# Surrogate-model predictions for possibly hypothetical materials (not first-principles results)

* amorphous SiO2/HfO2 with an oxide layer of 75% V and 25% Ge: ML-r²SCAN (remark: a learned potential made the glass; this method failed a lab check; the HfO2 is largely crystalline) Vth change -0.189 V
* Fe4Ni5 in I4/mmm, (301) surface: ML-RPBE DFT (RPBE) adsorption energy for H* -0.45 eV
* Sr3YHf4S9 in Cmmm: ML-r2SCAN+rVV10 shear modulus μ 50 GPa
* amorphous Mg0.93Nb0.07Ox: ML-r2SCAN+rVV10 (remark: a learned potential made the glass) mass per unit volume 3.19 g cm⁻³
* Cs4NbSbS3 in C2/c: ML-r2SCAN+rVV10 average electron effective mass 2.50 m_0
* amorphous Sb0.35Te0.33Ge0.32: ML-r2SCAN+D3 (remark: a learned potential made the glass) estimated bandgap without tail states 0.95 eV
* fcc copper, dilute limit of Si doping: ML-r²SCAN enthalpy of dissolution of the solute from its elemental form -0.22 eV
* LaSeF(10-10)/BaMoO4(001) junction: ML-r2SCAN+rVV10 with HSE06 band edges E_v(LaSeF) - E_v(BaMoO4) 2.93 eV
* AlP/In0.625Ga0.375P on GaP(001): ML-HSE06 + SOC (remark: this method failed a lab check) E_c(In0.625Ga0.375P) - E_c(AlP) 0.33 eV
* CsAlTe2O8 in P21/c: ML-r²SCAN (remark: without LO-TO splitting) highest optical phonon frequency at Γ 862 1/cm
* ZrCrAgS4 in P2: ML-r²SCAN average electron effective mass 1.15 m_0
* W2BiErO9 in Pnma: ML-r²SCAN high-frequency dielectric constant ε_∞ 4.39
* crystalline RuV/a-Al2O3, with 4.5 O/nm² at the interface: ML-r²SCAN (remark: a learned potential made the glass) unrelaxed work of separation 2.22 J/m2
* kesterite-type copper zinc silicon selenide: ML-r²SCAN static dielectric constant 10.4
* thallium tellurite in Pban: ML-HSE06 (remark: without LO-TO splitting) highest optical phonon frequency at Γ 705 1/cm
* In3Ho5O in I4/mcm: ML-r²SCAN intrinsic resistivity at 300 K 77 μΩ-cm